orthorhombic Rh$_6$TiPd$_5$ [#65], (010) surface plane by ML-r2SCAN meta-GGA -> surface energy σ 1.84 J/m^2
MgNi6Si4 [P-6m2] by ML-r2SCAN meta-GGA -> plasma frequency 3.57 eV
hexagonal LiRhSn [#185] by ML-r2SCAN meta-GGA -> formation energy per atom -0.50 eV per atom
Sc2Rh3Al [P-3m1] by ML-r2SCAN meta-GGA -> formation energy per atom -1.12 eV per atom
glassy Si$_{22}$Te$_{11.3}$O$_{66.7}$ by ML-r2SCAN with HSE06's shift (remark: a learned potential made the glass; this method failed a lab check) -> predicted band gap energy by the Tauc method 4.01 eV
Al$_{0.1875}$Ga$_{0.8125}$N/In$_{0.25}$Al$_{0.75}$N heterostructure on ZnO(10$\bar{1}$0) by ML-HSE06 + spin-orbit coupling (remark: this method failed a lab check) -> band offset CBM(In$_{0.25}$Al$_{0.75}$N) − CBM(Al$_{0.1875}$Ga$_{0.8125}$N) -0.08 eV
tetragonal PbTiO$_3$(100) on ZrSe$_2$(0001) by ML-r2SCAN+rVV10 (remark: this method failed a lab check) -> work of separation 0.44 J/m^2
triclinic Sr$_5$Mo$_2$AsO$_{12}$ [#2] by ML-HSE06 hybrid DFT -> predicted band gap E$_g$ 1.36 eV
ZrH/SiGe(100) by ML-r2SCAN with HSE06 band edges (remark: this method failed a lab check) -> Schottky barrier Φ$_n$ 0.48 eV
rhombohedral LaB$_3$O$_6$ [#167], (10$\bar{1}$4) surface plane by ML-BEEF-vdW, on RPBE's structures -> energy of adsorption E$_{ad}$ of hydrogen at the BEEF-vdW level 1.72 eV
β-InLuO$_3$/β-Al$_{0.75}$In$_{0.5}$Ga$_{0.75}$O$_3$ heterostructure on β-Al$_{0.25}$In$_{0.25}$Ga$_{1.5}$O$_3$($\bar{2}$01) by an ML model of a dielectric-dependent hybrid + spin-orbit coupling (remark: this method failed a lab check) -> band offset CBM(β-Al$_{0.75}$In$_{0.5}$Ga$_{0.75}$O$_3$) − CBM(β-InLuO$_3$) -0.26 eV
monoclinic Th$_2$Mo$_2$C$_3$ [#12] by ML-r2SCAN meta-GGA -> formation energy per atom -0.39 eV per atom
amorphous SiO2/HfO2 with an oxide layer of 75% Mg and 25% V by ML-r2SCAN meta-GGA (remark: a learned potential made the glass; this method failed a lab check; the HfO2 is largely crystalline) -> threshold voltage shift ΔV$_{th}$ -0.272 V
monoclinic Mo$_3$NdO$_6$ [#12] by ML-r2SCAN meta-GGA -> formation energy per atom -2.30 eV per atom
1L WS$_2$–a-Ti$_{0.9}$Y$_{0.1}$O$_{1.95}$ interface by ML-r2SCAN with hybrid band edges (remark: a learned potential made the glass; this method failed a lab check) -> band offset CBM(Ti$_{0.9}$Y$_{0.1}$O$_{1.95}$) − CBM(WS$_2$) 0.18 eV
BiGaO3 [Amm2] by ML-r2SCANh -> total (electronic + ionic) dielectric constant 33.6
orthorhombic H$_3$NpO$_4$ [#69] by ML-r2SCAN meta-GGA -> effective mass of electrons 9.2 m_e
crystalline W3TiN4 on amorphous ZrO2 with 4.5 O/nm² between them by ML-r2SCAN meta-GGA (remark: a learned potential made the glass; this method failed a lab check) -> metal gate effective work function 4.46 eV
Y0.5Bi0.5LuO3/LaScO3 on KTaO3(001) by an ML model of a dielectric-dependent hybrid + spin-orbit coupling (remark: this method failed a lab check) -> band offset CBM(LaScO$_3$) − CBM(Y$_{0.5}$Bi$_{0.5}$LuO$_3$) 0.90 eV
monolayer ZrS3 on Ir(111) by ML-r2SCAN+rVV10 with HSE06 band edges (remark: this method failed a lab check) -> Schottky barrier Φ$_n$ 0.26 eV
orthorhombic TiCoSn$_3$ [#65], V$_{\mathrm{Co}}$ (q = 0), Co-rich regime by ML-r2SCAN meta-GGA -> defect formation enthalpy ΔH$_f$ 0.48 eV
monoclinic YSc$_4$Te$_2$Se$_4$ [#11] by ML-r2SCAN meta-GGA (remark: without LO-TO splitting) -> highest Γ-point phonon frequency 266 1/cm
Li5V2N5 [C2/m], (201) surface by ML-DFT (PBEsol) -> surface energy σ 0.87 J/m^2
monoclinic Na$_3$Tm$_2$InSe$_6$ [#12], Mn$_{\mathrm{In}}$ by ML-HSE06 hybrid DFT (remark: further charges may be stable; 4f levels left out) -> (0/-1) defect level above the top of the valence band 0.60 eV